{"formula": "LaAl0.75Sc0.25O3/BiGa0.25Sc0.75O3 heterojunction, strained to SrHfO3 (001)", "xc": "an ML model of a dielectric-dependent hybrid with spin–orbit coupling", "remark": "this method failed a lab check", "hole barrier from LaAl0.75Sc0.25O3 into BiGa0.25Sc0.75O3 [eV]": -0.76}
{"formula": "PbZr0.25Ti0.75O3/BaSnO3 heterojunction, strained to K0.5Na0.5TaO3 (001)", "xc": "an ML model of a dielectric-dependent hybrid with spin–orbit coupling", "remark": "this method failed a lab check", "hole barrier from PbZr0.25Ti0.75O3 into BaSnO3 [eV]": 1.62}
{"formula": "Sr0.5Pb0.5Sn0.75Ti0.25O3/KNbO3 heterojunction, strained to GdScO3 (001)", "xc": "an ML model of a dielectric-dependent hybrid with spin–orbit coupling", "remark": "this method failed a lab check", "hole barrier from Sr0.5Pb0.5Sn0.75Ti0.25O3 into KNbO3 [eV]": 0.68}
{"formula": "BaHf0.5Ti0.5O3/LaScO3 on KTaO3(001)", "xc": "an ML model of a dielectric-dependent hybrid with spin–orbit coupling", "remark": "this method failed a lab check", "hole barrier from BaHf0.5Ti0.5O3 into LaScO3 [eV]": -0.13}
{"formula": "β-In0.5Ga1.5O3/β-Al1.5Ga0.5O3 heterojunction, strained to β-AlGaO3 (−201)", "xc": "an ML model of a dielectric-dependent hybrid with spin–orbit coupling", "remark": "this method failed a lab check", "hole barrier from β-In0.5Ga1.5O3 into β-Al1.5Ga0.5O3 [eV]": 0.79}
{"formula": "β-Ga2O3/β-Al1.5Ga0.5O3 on β-Ga2O3(010)", "xc": "an ML model of a dielectric-dependent hybrid with spin–orbit coupling", "remark": "this method failed a lab check", "hole barrier from β-Ga2O3 into β-Al1.5Ga0.5O3 [eV]": 0.13}
{"formula": "NaNbO3/Ba0.5Pb0.5HfO3 heterojunction, strained to SrTiO3 (001)", "xc": "an ML model of a dielectric-dependent hybrid with spin–orbit coupling", "remark": "this method failed a lab check", "hole barrier from NaNbO3 into Ba0.5Pb0.5HfO3 [eV]": -0.75}
{"formula": "K0.5Na0.5TaO3/AgNbO3 heterojunction, strained to La0.5Y0.5AlO3 (001)", "xc": "an ML model of a dielectric-dependent hybrid with spin–orbit coupling", "remark": "this method failed a lab check", "hole barrier from K0.5Na0.5TaO3 into AgNbO3 [eV]": -1.30}
{"formula": "KNb0.5Sb0.5O3/BaTiO3 heterojunction, strained to BaSnO3 (001)", "xc": "an ML model of a dielectric-dependent hybrid with spin–orbit coupling", "remark": "this method failed a lab check", "hole barrier from KNb0.5Sb0.5O3 into BaTiO3 [eV]": -0.40}
{"formula": "Sr0.5Pb0.5HfO3/KTaO3 heterojunction, strained to PbSnO3 (001)", "xc": "an ML model of a dielectric-dependent hybrid with spin–orbit coupling", "remark": "this method failed a lab check", "hole barrier from Sr0.5Pb0.5HfO3 into KTaO3 [eV]": 0.77}
{"formula": "KNbO3/PbHfO3 on GdScO3(001)", "xc": "an ML model of a dielectric-dependent hybrid with spin–orbit coupling", "remark": "this method failed a lab check", "hole barrier from KNbO3 into PbHfO3 [eV]": -0.77}
{"formula": "Ba0.5Pb0.5TiO3/KNbO3 on SrZr0.5Hf0.5O3(001)", "xc": "an ML model of a dielectric-dependent hybrid with spin–orbit coupling", "remark": "this method failed a lab check", "hole barrier from Ba0.5Pb0.5TiO3 into KNbO3 [eV]": 0.41}
{"formula": "KTa0.5Sb0.5O3/La0.5Bi0.5ScO3 heterojunction, strained to KTaO3 (001)", "xc": "an ML model of a dielectric-dependent hybrid with spin–orbit coupling", "remark": "this method failed a lab check", "hole barrier from KTa0.5Sb0.5O3 into La0.5Bi0.5ScO3 [eV]": -1.32}
{"formula": "NaSbO3/K0.5Ag0.5SbO3 heterojunction, strained to BaTiO3 (001)", "xc": "an ML model of a dielectric-dependent hybrid with spin–orbit coupling", "remark": "this method failed a lab check", "hole barrier from NaSbO3 into K0.5Ag0.5SbO3 [eV]": -1.00}
{"formula": "SrSnO3/PbHfO3 heterojunction, strained to SrHfO3 (001)", "xc": "an ML model of a dielectric-dependent hybrid with spin–orbit coupling", "remark": "this method failed a lab check", "hole barrier from SrSnO3 into PbHfO3 [eV]": -1.40}
{"formula": "PbHfO3/BaHf0.75Ti0.25O3 heterojunction, strained to NdScO3 (001)", "xc": "an ML model of a dielectric-dependent hybrid with spin–orbit coupling", "remark": "this method failed a lab check", "hole barrier from PbHfO3 into BaHf0.75Ti0.25O3 [eV]": 1.08}